Neural-network predictions for real and hypothetical materials (not calculations):

Calculations on amorphous Ge27S64Se9 with ML-r2SCAN+rVV10 (remark: a learned potential made the glass) yield a mean bond length of 2.232 Å.